# A fitted model's guesses for real and hypothetical materials

Task: estimate the ML-r2SCAN+rVV10 result for the (211̄) surface of CsEuGeTe₃ in P2₁/c.
Answer: ionization energy 3.61 eV

Task: estimate the ML-HSE06+SOC result for In0.4375Al0.25Ga0.3125As0.375P0.625/AlP0.6875Sb0.3125 on AlP0.6875Sb0.3125(110) (remark: this method failed a lab check).
Answer: electron barrier from In₀.₄₃₇₅Al₀.₂₅Ga₀.₃₁₂₅As₀.₃₇₅P₀.₆₂₅ into AlP₀.₆₈₇₅Sb₀.₃₁₂₅ -0.21 eV

Task: estimate the ML-HSE06 result for KAgVTe₃ in Cmcm.
Answer: estimated E_gap 0.00 eV

Q: What does ML-r2SCAN+rVV10 give for a film of Pb(111) on N-terminated TaN(101̄2) (tungsten carbide structure) (remark: this method failed a lab check)?
A: The interface separation energy is 0.90 J/m^2.